Estimated by a model fitted to DFT

surrogate r2SCAN+rVV10 run on C2/m Gd3BiO3(20-1) on Cmcm BaCu4S3(010) finished: work of separation W_sep = 1.4 J m-2
surrogate r2SCAN+rVV10 run on WN(10-10)/GaO2H(100) stack (remark: this method failed a lab check: work of separation) finished: work of separation W_sep = 1.2 J m-2